- IrWO4 (space group P-1), neutral Ir vacancy, Ir-rich: ML-DFT-r2SCAN formation energy -0.1 eV
- GeN(1 1 0) slab (space group #36), from the bulk band edges: ML-DFT-r2SCAN ionization potential (IP) 5.6 eV
- chromium(II) bromide (space group #12): ML-r2SCAN+rVV10 effective mass of electrons 2.3 m₀
- Au4Zn5 (space group C2/m): ML-DFT-r2SCAN bulk modulus B 122 GPa
- In4RuY5 (space group #123): ML-DFT-r2SCAN ħω_p 3.5 eV
- two-layer Ba(OH)2 slab: ML-r2SCAN+rVV10 (remark: this method failed a lab check) ideal work of separation 0.47 J/m²
- amorphous phosphorus-hydrogen (91 at.% P and 9 at.% H, mass density 2.639 g cm⁻³): ML-r2SCAN+rVV10 (remark: a learned potential made the glass) E_form 0.3 eV per atom
- MgGa2O2 (space group Cm), (010) surface: ML-RPBE adsorption energy of CO calculated with the RPBE functional -0.4 eV